Learned estimates of DFT results:

crystal & method & remark & n-type Schottky barrier [eV] \\
\hline
Cu$_3$Au(111)/1L-Sb$_2$Te$_3$ junction & ML-r2SCAN+rVV10 with HSE06 band edges & this method failed a lab check & -0.26 \\
tantalum(100)/1L-GaTe junction & ML-r2SCAN+rVV10 with HSE06 band edges & this method failed a lab check & 1.23 \\
cobalt disilicide (111)/1L-h-BN junction & ML-r2SCAN+rVV10 with HSE06 band edges & this method failed a lab check & 3.82 \\
titanium nitride (110)/1L-WS$_2$ junction & ML-r2SCAN+rVV10 with HSE06 band edges & this method failed a lab check & 0.32 \\
vanadium ditelluride/1L-BiOCl junction & ML-r2SCAN+rVV10 with HSE06 band edges & this method failed a lab check & 0.18 \\
monolayer Sb2Te3 on Rh(111) & ML-r2SCAN+rVV10 with HSE06 band edges & this method failed a lab check & -0.15 \\
vanadium diselenide/1L-PdSe$_2$ junction & ML-r2SCAN+rVV10 with HSE06 band edges & this method failed a lab check & 1.44 \\
rhodium(111)/1L-MoS$_2$ junction & ML-r2SCAN+rVV10 with HSE06 band edges & this method failed a lab check & 0.86 \\
monolayer SnO on NbS2 & ML-r2SCAN+rVV10 with HSE06 band edges & this method failed a lab check & 3.25 \\
monolayer Bi2Te3 on Pt3Sn(111) & ML-r2SCAN+rVV10 with HSE06 band edges & this method failed a lab check & -0.49 \\
rhodium(111)/1L-MoSi$_2$N$_4$ junction & ML-r2SCAN+rVV10 with HSE06 band edges & this method failed a lab check & 0.72 \\
iridium ditelluride/1L-WSi$_2$N$_4$ junction & ML-r2SCAN+rVV10 with HSE06 band edges & this method failed a lab check & 1.99 \\
arsenic(01$\bar{1}$2)/1L-PdSe$_2$ junction & ML-r2SCAN+rVV10 with HSE06 band edges & this method failed a lab check & 0.88 \\
titanium nitride (110)/1L-Bi$_2$Te$_3$ junction & ML-r2SCAN+rVV10 with HSE06 band edges & this method failed a lab check & -0.88 \\
cobalt(10$\bar{1}$0)/1L-SnS$_2$ junction & ML-r2SCAN+rVV10 with HSE06 band edges & this method failed a lab check & 0.72 \\
monolayer h-BN on TiSe2 & ML-r2SCAN+rVV10 with HSE06 band edges & this method failed a lab check & 3.99 \\